Approximate values from a learned model for known or invented materials (not simulated directly)

Calculations on Cu1 Pt1 S2 (space group P-6m2) with ML-DFT-r2SCAN yield a Drude plasma energy ħΩ_p of 4.00 eV. Calculations on Ba1 In1 Pd2 (space group P63/mmc) with ML-DFT-r2SCAN yield a Drude plasma energy ħΩ_p of 4.80 eV. Calculations on Al10 Ba9 C2 Ge6 (space group P-3m1) with ML-DFT-r2SCAN yield a Drude plasma energy ħΩ_p of 1.73 eV. With ML-DFT-r2SCAN, we obtain for Al3 Pt2 Ru1 Sc1 Zn2 (space group P3m1) a Drude plasma energy ħΩ_p of 4.35 eV. Calculations on Co1 Ir1 Mn1 O6 (space group P-1) with ML-r2SCAN+U yield a Drude plasma energy ħΩ_p of 0.83 eV. Calculations on Ir1 O7 Sr3 Ti1 (space group Pm-3m) with ML-DFT-r2SCAN yield a Drude plasma energy ħΩ_p of 2.25 eV. Calculations on TaCo3CuB (space group P6/mmm) with ML-DFT-r2SCAN yield a Drude plasma energy ħΩ_p of 2.63 eV. With ML-DFT-r2SCAN, we obtain for La4Sn7Ge7 (space group C2/m) a Drude plasma energy ħΩ_p of 3.13 eV.